Values estimated by a neural network for possibly hypothetical materials.

1L PbI2 contacted by In (001); ML-r2SCAN+rVV10; unrelaxed work of separation W_sep: 0.2 J/m²
CdAl2SnP4 in I-42m; ML-r2SCANh (remark: without LO-TO splitting); highest optical phonon frequency at Γ: 427 cm-1
cubic Nb3Ge (100)/tetragonal Cu2WS4 (001); ML-r2SCAN+rVV10 (remark: this method failed a lab check); work of separation: 2.0 J/m²
orthorhombic Fe9HgSbAs4 in Cmmm, (201) facet; ML-DFT-r2SCAN; work function: 4.5 eV
monoclinic SrAcCo5RuO14 in Pm; ML-DFT-r2SCAN (remark: without LO-TO splitting); highest optical phonon frequency at Γ: 704 cm-1
amorphous SiO2/HfO2 with an oxide layer of 75% V and 25% Tc; ML-DFT-r2SCAN (remark: a learned potential made the glass; this method failed a lab check; the HfO2 is largely crystalline); ΔVt: -0.23 V
triclinic Tl3Sc5O12 in P1, (010) facet, from the bulk band edges; ML-DFT-HSE06; E_vac − E_VBM: 7.1 eV
tetragonal TaV2Mo in P4/mmm; ML-DFT-r2SCAN; electron-phonon resistivity at 300 K: 20 μΩ cm
In0.6875Ga0.3125As/GaAs0.75Sb0.25 on InAs(110); ML-HSE06 + SOC (remark: this method failed a lab check); valence band offset E_v(In0.6875Ga0.3125As) − E_v(GaAs0.75Sb0.25): -0.3 eV
InGaN2 in Pmc21, Ga and In on each other's sites, charge: 0; ML-DFT-r2SCAN; formation energy of a pair of neighbouring anti-site defects: -0.1 eV
amorphous Ta44Si41Mg15 oxynitride with 40% N; ML-DFT-r2SCAN (remark: a learned potential made the glass); predicted bandgap energy with band tails included: 2.5 eV
nickel-tungsten amorphous alloy (61 at.% Ni and 39 at.% W); ML-DFT-r2SCAN (remark: a learned potential made the glass; the modulus is about 15% above a fully relaxed glass's); Young modulus: 178 GPa